Machine-learning estimates, not calculations

The complex formed by an interstitial N atom and an interstitial Co atom in germanium was studied in surrogate HSE (remark: shallow levels aren't counted), where its (+1/0) donor level above the valence band equals 0.12 eV.
Within estimated HSE, the complex formed by a Sn substitutional on Zn and a C substitutional on O in zinc(II) oxide (remark: shallow levels aren't counted) is found to have a (+1/0) donor level above the valence band of 2.33 eV.
Mg on B's site next to W on B's site in BN (F-43m) was studied in estimated HSE (remark: shallow levels aren't counted), where its (+2/+1) double donor level above the valence band equals 2.23 eV.
The complex formed by a Ga vacancy and a Mo substitutional on Ga in beta-gallium(III) oxide was studied in ML-predicted HSE (remark: shallow levels aren't counted), where its (+2/+1) double donor level above the valence band equals 0.95 eV.